To the reader: each result here is what a machine-learned model estimates the named functional would give, not a calculation or measurement. Some random noise has been added.

The relaxed separation energy per unit area obtained with surrogate r2SCAN for the Sb(0001)/S-ended Ti2SC(0001) (211 MAX structure) stack with B at 1.14 monolayer coverage between the layers (remark: not checked against measurements) is 0.06 J/m².
If you need the pair binding energy (neutral charge states, negative if unbound) for the Zr_i defect with O on the Si sublattice as its nearest neighbour in Si, surrogate HSE06 gives 2.56 eV.
Result for the nearest-neighbour pair of the Li-on-Ge substitution and the Cu_i defect in SiGe, surrogate HSE06 level, complex binding energy (sum of the two neutral formation energies minus that of the neutral pair): 3.5 eV.
For reference, the surrogate r2SCAN segregation energy per dopant atom for one O atom in an interstitial position sitting between the ScAl3 film and the SiGe(001) surface (remark: an idealized interface) is about -1.8 eV.
Note that the surrogate HSE06 binding energy (neutral pair relative to its separate neutral parts, positive if bound) for a defect pair in SiGe, ordered as zinc blende (the real alloy is random) with substitutional Bi on the Si site next to a single Cr atom replacing Si is about 1.1 eV.
Based on surrogate HSE06, the binding energy (cost of moving the two defects far apart, all species neutral) for the defect formed when a single Ga vacancy captures F at an interstitial site in zinc-blende GaAs is estimated at 1.6 eV.
In the case of a layer of Ir(111) on a substrate of ZnGa2O4(001) (spinel structure) with N at a dose of 6.5e14 cm^-2 sandwiched between them (remark: not checked against measurements), the film-substrate work of separation (including relaxation, with the impurity remaining on the surface where it is more stable) from surrogate r2SCAN is 0.3 J/m2.
The entry for an interface between Rh2Si and Si(111) containing Al at a site normally held by Si (remark: an idealized interface) records the surrogate r2SCAN best-site segregation energy (interface minus semiconductor interior) as about -2.0 eV.
Using surrogate HSE06, we find that the incremental binding energy (separate cluster and interstitial minus the combined complex, all neutral) for the complex formed when Cr at an interstitial site joins the Sn4V cluster in silicon is 1.6 eV.
Method: surrogate r2SCAN; property: work of adhesion (energy per area to part the interface into relaxed surfaces, leaving the impurity where the energy is lower); structure: TiN(001) in contact with TiSi2(001) (C49 structure) across an interface containing an amount of H equivalent to 0.25 ML (remark: not checked against measurements); value: 0.6 J/m².
For a system consisting of an interstitial W atom at the interface of Ge(110) with an overlayer of Y3Si5 (AlB2 type with ordered vacancies) (remark: an idealized interface), the surrogate r2SCAN dopant segregation energy (positive if the dopant prefers the semiconductor interior to every interface site) is -3.0 eV.
What does surrogate r2SCAN give for the dopant segregation energy (best interface site relative to the semiconductor interior, negative if the interface is preferred) of the VNi3 (relaxed from COD 1537762)/Si(110) interface with a substitutional P atom (remark: an idealized interface)? about -1.2 eV.
[surrogate HSE06] The binding energy of the added interstitial for one Nb atom in an interstitial position added to the Be3V cluster in Ge (Fd-3m) (remark: all defects neutral) is about 1.8 eV.
